Predictions of a model fitted to DFT.

When CsFe₂SnBr₈ in P1, triclinic is calculated with ML-r2SCAN+U+rVV10, the lead of parallel spins over the best other order is -5 meV per magnetic atom.
When Ti2Zn4InSn2Pd in R3m is calculated with ML-r²SCAN, the highest plasma frequency is 3.58 eV.
We ran ML-r²SCAN on La₂Pd₄AuP₃ in P4̄m2, tetragonal and found that its resistivity times mean free path is 18.8 ×10⁻¹⁶ Ω m².
When a substitutional aluminum impurity at the zinc site in ordered Cd₀.₇₅Zn₀.₂₅Te in I4̄2m, tetragonal is calculated with ML-r2SCAN+rVV10 with HSE06 band edges (remark: further charges may be stable), the transition level below conduction band (+1/0) is 0.00 eV.